According to ML-r2SCAN meta-GGA, Se₄As₃P in P4/mmm has a DOS at EF with SOC of 0.309 per eV per atom.